Every entry in this file is a machine-learned estimate of what the listed functional would return, not a calculated or measured result. Some random noise has been added.

With estimated HSE06, the trap binding energy (last interstitial only, all species neutral, positive if trapped) for the H interstitial trapped by a dopant-vacancy complex of composition Si3V in Ge is about 2.3 eV.
Based on estimated HSE06, the complex binding energy (sum of the two neutral formation energies minus that of the neutral pair) for a defect pair in InGaAs2 (P-4m2) with O at an interstitial site next to the S_i defect is estimated at about 0.29 eV.
With the estimated HSE06 functional, the neutral-pair binding energy (positive when the pair is more stable than its separate neutral parts) for the first-neighbour pair formed by Bi at a site normally held by O and an interstitial N atom in litharge-type SnO works out to -0.02 eV.
Turning to a film of Ag(001) on tugarinovite-type MoO2(100) with Cr at a coverage of 0.85 ML at the interface (remark: this method has passed no lab check, and failed one on pairs that react), the estimated r2SCAN+rVV10 relaxed work of separation (impurity left on the energetically preferred surface) amounts to 2.2 J/m².
Method: estimated r2SCAN; property: work of separation; structure: a layer of V(110) on a substrate of rhombohedral perovskite-type LaAlO3(11-20) with Mn at 4.9 atoms per nm² sandwiched between them (remark: not checked against measurements); value: 1.5 J/m2.
